Surrogate-model predictions

| Crystal | Space group | System | Method | Result |
|---|---|---|---|---|
| InGaZnO₄ (IGZO) | P2/m | hafnium–zirconium defect pair (Hf_Ga–Zr_In), ordered arrangement of the alloy atoms | surrogate HSE06 hybrid DFT | Eb ((Hf_Ga–Zr_In) (q = +2) formed from Hf_Ga (q = +1) + Zr_In (q = +1), energy cost of separating the pair) -0.08 eV |
| cubic gallium phosphide | - | boron–carbon defect pair (B_Ga–Cᵢ) | ML-estimated HSE06 hybrid DFT | Eb ((B_Ga–Cᵢ) (q = -2) formed from B_Ga (q = 0) + Cᵢ (q = -2), energy cost of separating the pair) 0.94 eV |
| 2H-MoS2 | P63/mmc | Cl on S's site next to I on S's site | surrogate HSE06 hybrid DFT | Eb ((Cl_S–I_S) (q = +2) formed from Cl_S (q = +1) + I_S (q = +1), energy cost of separating the pair) -0.31 eV |
| diamond-cubic Ge | Fd-3m | Cd on Ge's site next to S on Ge's site | estimated HSE06 hybrid DFT | Eb (Fermi energy at mid-gap, energy cost of separating the pair) 1.81 eV |
| α-tin monoxide | P4/nmm | potassium–silicon defect pair (K_Sn–Si_O) | ML-predicted HSE06 hybrid DFT | Eb (neutral pair from neutral constituents, energy cost of separating the pair) 0.89 eV |
| alpha-Al2O3 | R-3c | Be on Al's site next to a vacancy of O | ML-estimated HSE06 hybrid DFT | Eb (neutral pair from neutral constituents, energy cost of separating the pair) 3.97 eV |
| ordered Hf₀.₅Zr₀.₅O₂ | Pc | lanthanum–vacancy defect pair (La_Hf–V_Zr), ordered arrangement of the alloy atoms | ML-HSE06 hybrid DFT | Eb (neutral pair from neutral constituents, energy cost of separating the pair) 1.34 eV |
| monoclinic hafnium oxide | - | chromium at an interstitial site neighboring vanadium at an interstitial site | ML-estimated HSE06 hybrid DFT | Eb ((Crᵢ–vanadiumᵢ) (q = 0) formed from Crᵢ (q = 0) + vanadiumᵢ (q = 0), energy cost of separating the pair) 0.79 eV |
| bixbyite scandium oxide | - | germanium–zirconium defect pair (Ge_Sc–Zr_Sc) | ML-estimated HSE06 hybrid DFT | Eb ((Ge_Sc–Zr_Sc) (q = +2) formed from Ge_Sc (q = +1) + Zr_Sc (q = +1), energy cost of separating the pair) -0.07 eV |
| sinoite (disilicon dinitride oxide) | - | fluorine–potassium defect pair (F_N–Kᵢ) | ML-estimated HSE06 hybrid DFT | Eb ((F_N–Kᵢ) (q = +1) formed from F_N (q = 0) + Kᵢ (q = +1), energy cost of separating the pair) 0.62 eV |
| h-boron nitride | P6₃/mmc | beryllium–nickel defect pair (Be_B–Niᵢ) | ML-predicted HSE06 hybrid DFT | Eb ((Be_B–Niᵢ) (q = 0) formed from Be_B (q = -1) + Niᵢ (q = +1), energy cost of separating the pair) 1.8 eV |
| bixbyite indium oxide | Ia3̄ | manganese–zinc defect pair (Mn_In–Zn_In) | ML-HSE06 hybrid DFT | Eb ((Mn_In–Zn_In) (q = +2) formed from Mn_In (q = +1) + Zn_In (q = +1), energy cost of separating the pair) 0.4 eV |
| monoclinic zirconia | P2₁/c | aluminum–iron defect pair (Al_Zr–Fe_Zr) | ML-predicted HSE06 hybrid DFT | Eb ((Al_Zr–Fe_Zr) (q = -1) formed from Al_Zr (q = -1) + Fe_Zr (q = 0), energy cost of separating the pair) 0.33 eV |
| ceria (CeO2) | Fm-3m | B on Ce's site next to interstitial F | ML-HSE06 hybrid DFT | Eb ((B_Ce–Fᵢ) (q = +1) formed from B_Ce (q = +1) + Fᵢ (q = 0), energy cost of separating the pair) 1.51 eV |
| 4H-silicon carbide | - | cobalt–silicon defect pair (Co_Si–Si_C) | surrogate HSE06 hybrid DFT | Eb ((Co_Si–Si_C) (q = +3) formed from Co_Si (q = +1) + Si_C (q = +1) + h⁺, energy cost of separating the pair) 1.97 eV |
| hexagonal gallium nitride | - | oxygen–yttrium defect pair (O_N–Y_Ga) | ML-predicted HSE06 hybrid DFT | Eb (Fermi energy at the conduction band edge, energy cost of separating the pair) 0.45 eV |